README: all listed values are machine-learned estimates of what the stated method would give and should not be cited as calculations or measurements. Some random noise has been added.

In estimated r2SCAN, the relaxed interfacial work of separation associated with Pd(111) on A-type sesquioxide-type La2O3(0001) with Cl at a coverage of 0.78 ML between them (remark: not checked against measurements) is 1.3 J/m2.
Property: stepwise interstitial binding energy; system: the Al interstitial bound to the SV cluster in silicon (remark: all defects neutral); estimated HSE06 value: about 5.2 eV.
If you need the interfacial work of separation (both surfaces relaxed, impurity retained by the one that binds it more strongly) for the In(101)/VSi-ended A15-type V3Si(001) boundary decorated with 6.4 B atoms per square nanometre (remark: not checked against measurements), estimated r2SCAN gives 1.5 J/m2.
If you need the interfacial work of separation for Sn(100)/Mo-ended cubic perovskite-type SrMoO3(001) with 1/3 ML of H between film and substrate (remark: not checked against measurements), estimated r2SCAN gives 0.33 J/m2.
[estimated HSE06] The binding energy for the defect formed when the V_Ge defect captures an interstitial C atom in GeO2 (P42/mnm) (remark: all defects neutral) is about 7.9 eV.
With the estimated r2SCAN functional, the minimum segregation energy (interface minus semiconductor interior, at the most favourable site) for H at an interstitial site at the junction of amorphous Si0.9Ge0.1O2 and Si(001) (remark: an idealized interface; a learned potential made the glass) works out to about -2.5 eV.
For the Pd_i defect as a nearest neighbour of Be on the Zr sublattice in Hf0.5Zr0.5O2 in hafnia's polar orthorhombic form, with Hf and Zr in alternate (001) planes, the estimated HSE06 neutral-pair binding energy (positive when the pair is more stable than its separate neutral parts) is 6.40 eV.
Our estimated HSE06 estimate of the total binding energy (neutral cluster relative to all its separate neutral parts, positive if bound) for a cluster of two Mg substituted next to a vacancy in germanium is 2.9 eV.
Estimated HSE06 predicts the binding energy (drop in energy from two distant neutral defects to one neutral pair) for a defect pair in germanium with Ag at an interstitial site next to a single N atom replacing Ge to be 1.05 eV.
For the 1NN complex of a single Ag atom replacing B with Si occupying one N site in cubic BN, the pairing energy (isolated neutral defects minus neutral pair, positive if bound) expected from estimated HSE06 is 3.1 eV.
